Rough figures, taken from calculations and perturbed at random.

Note on the N-on-As or N-on-P substitutional defect at the interface of In0.5Ga0.5P on (001) GaAs (2D concentration of 0.78×10¹⁴ atoms per cm²): segregation energy (from the interior of In0.5Ga0.5P) with approximate r2SCAN meta-GGA is about 0.1 eV.
The approximate r2SCAN meta-GGA number for the segregation energy (from the interior of In0.25Ga0.75N) of O substituting for N at the In0.25Ga0.75N/GaN(0001) heterointerface (2D concentration of 2.85×10¹⁴ atoms per cm²) is 0.0 eV.
The approximate r2SCAN meta-GGA data give the segregation energy (from the interior of Si) for interstitial O at the Ge/Si(110) interface (2D concentration of 0.8×10¹⁴ atoms per cm²) as about -0.12 eV.
For substitutional B on Ge or Si sites at the Ge/Si0.25Ge0.75(001) interface (2D concentration of 1.59×10¹⁴ atoms per cm²) (remark: the alloy is an ordered stand-in), the segregation energy (from the interior of Si0.25Ge0.75) expected from approximate HSE06 hybrid DFT is -0.1 eV.
What does approximate r2SCAN meta-GGA give for the segregation energy (from the interior of GaAs) of Cd in place of Ga or In at the interface of In0.25Ga0.75As on GaAs(001) (1.56×10¹⁴ per cm²)? about -0.23 eV.
